ML estimates (not first-principles results)

83HfO2–9.4La2O3–7.6Al2O3 glass (mol%) / ML-r2SCAN+rVV10 (remark: a learned potential made the glass) / density (d): 8.3 g/cc
In0.3125Ga0.6875As0.375Sb0.625/Al0.75Ga0.25As0.0625Sb0.9375 heterostructure, coherently strained to (001)-oriented InAs / ML-HSE06+SOC (remark: this method failed a lab check) / band offset VBM(In0.3125Ga0.6875As0.375Sb0.625) − VBM(Al0.75Ga0.25As0.0625Sb0.9375): 0.2 eV